Compound	Symmetry	System	Functional	Phonon thermal conductivity of the isotopically pure crystal [W/(m·K)]
barium thorium oxide Ba2ThO5	Pnma	at 300 K	ML-DFT-r2SCAN	1.54